Estimates, from a fitted model

# ML-estimated energy gap [eV]; ML-estimated melting point [K]; ML-estimated shear modulus G [GPa]; ML-estimated atomic volume Ω [Å³]
SrAg2GeSe4 [R3c] | 1.43 1096 14.7 25.4
LaV0.25Nb0.75O4 | 3.74 1871 45.9 13.93
In2Bi0.3B0.7P3O12 | 4.72 1423 39.3 12.75
Eu3Te8Tl2Sn2 | 0.84 1057 12.3 34.7
Cu2Bi3IO6 | 1.60 1192 25.8 16.85
Cd0.5Zn0.5S0.63Se0.37 | 2.52 1533 23.1 23.4
Rb5S3 | 2.43 1011 8.4 35.2
CdTe0.96Se0.04 | 1.45 1303 14.2 33.1
P2Fe3S8 | 1.47 1146 22.2 19.62
Lu0.7Gd0.3FeO3 | 1.91 1975 86 11.33
Y0.95Sc0.05Zn3P3 | 0.78 1540 47.1 19.47
Sc0.9Cr0.1CuS2 [P3m1] | 1.58 1530 37.1 18.16
InAl0.5Ga0.5S3 | 2.94 1288 20.9 23.0
Zr0.1Ti0.9S3 | 1.07 1295 26.9 18.55
La3AsS5F2 | 2.56 1457 30.1 21.7
Li2AlInGeSe6 [Cc, no. 9] | 2.59 1065 16.7 24.7